RuMo2Se2S4 [P3m1] | ML-r²SCAN+rVV10 | cohesive energy per atom with spin-orbit coupling (SOC) 4.78 eV per atom
Ti₃SO₈ [P2] | ML-r²SCAN | cohesive energy per atom with spin-orbit coupling (SOC) 6.00 eV per atom